Approximate values from a learned model for materials that may not exist (not first-principles results):

CoSi2(110)/ML antimonene junction | ML-r2SCAN+rVV10 | unrelaxed work of separation: 1.36 J/m²